Surrogate-model predictions

- monoclinic HfO2, nearest-neighbor pair of a Be atom at an interstitial site and a F atom occupying an O site: ML-HSE06 energy gain upon F_O(+1) + Be_i(+2) → F_O–Be_i(+3) -0.45 eV
- cubic Y2O3, indium at an yttrium site paired with an O_i interstitial: ML-HSE06 defect-pair binding energy for In_Y(0) + O_i(+2) → In_Y–O_i(+2) 0.43 eV
- silicon, Ag_Si substitution paired with C replacing a Si atom: estimated HSE06 association energy for Ag_Si(0) + C_Si(0) → Ag_Si–C_Si(0) 0.77 eV
- rutile GeO2 (P42/mnm), Mg at a site normally held by Ge and the Y_Ge substitutional defect side by side: ML-predicted HSE06 energy released by the reaction Mg_Ge(-1) + Y_Ge(-1) → Mg_Ge–Y_Ge(-2) 0.11 eV
- monoclinic ZrO2, N on O's site next to Sb on Zr's site: surrogate HSE06 binding energy of the neutral pair 3.09 eV
- rutile SnO2, nearest-neighbour configuration of the Se-on-O substitution and substitutional In on the Sn site: ML-HSE06 binding energy (positive if they attract) (Fermi level at the valence band's top) 2.38 eV
- SiGe, ordered as zinc blende (the real alloy is random), sulfur on the germanium site beside substitutional arsenic on the silicon sublattice: ML-HSE06 binding energy (positive if they attract) (Fermi level at the conduction band's bottom) 1.19 eV
- zinc-blende CdTe (F-43m), nearest-neighbour configuration of the S_Te substitutional defect and substitutional P on the Te site: surrogate HSE06 neutral complex dissociation energy 0.06 eV
- β-Si3N4 (P63/m), Sb on Si's site next to interstitial vanadium (V, which isn't a vacancy): ML-estimated HSE06 hybrid DFT binding energy (positive = bound) for Sb_Si^+ + vanadium_i^0 ⇌ (Sb_Si-vanadium_i)^+ 1.35 eV
- fluorite CaF2, one Nb atom in place of a host Ca atom and Cu at an interstitial site on neighbouring sites: estimated HSE06 binding energy (positive if they attract) (Nb_Ca(-1) + Cu_i(-1) → Nb_Ca–Cu_i(-2)) 0.96 eV
- anatase TiO2, 1NN complex of the C_O substitutional defect with the H interstitial: ML-HSE06 binding energy of the neutral pair 1.14 eV
- cubic BAs, Be on B's site next to interstitial O: ML-estimated HSE06 pair binding energy (Be_B(-1) + O_i(0) → Be_B–O_i(-1)) 0.27 eV
- wurtzite BeO, bromine replacing an oxygen atom paired with niobium at a beryllium site: ML-estimated HSE06 stabilization energy of the pair in Br_O(+1) + Nb_Be(+2) → Br_O–Nb_Be(+3) -1.05 eV
- 4H-SiC (P63mc), Mg on the Si sublattice immediately neighbouring a single Si atom replacing C: ML-estimated HSE06 defect-pair binding energy for Mg_Si(0) + Si_C(0) → Mg_Si–Si_C(0) 1.42 eV
- β-Ga2O3, Li_i interstitial next to interstitial Na: ML-predicted HSE06 charge-neutral pair binding energy -0.19 eV
- wurtzite AlN, Cl on N's site next to Mg on Al's site: surrogate HSE06 binding energy for Cl_N(0) + Mg_Al(-1) → Cl_N–Mg_Al(-1) 0.54 eV